| Compound | Space group | System | Functional | Result |
|---|---|---|---|---|
| Ca2PtAsO6 | C2/m | at 300 K | ML-r2SCAN meta-GGA | lattice component of thermal conductivity (κl) 9.3 W/m-K |
| La2In2Te5 | P-3m1 | - | ML-r2SCAN+rVV10 | cohesive energy per atom 3.97 eV/atom |